Properties predicted by machine learning for possibly hypothetical materials

| Formula | Symmetry | Functional | κL (avg., isotopically pure, 300 K, r2SCAN-BTE) [W/m-K] |
|---|---|---|---|
| Cs2LuScZn2Te6 | P-1 | ML-r2SCAN+rVV10 | 0.76 |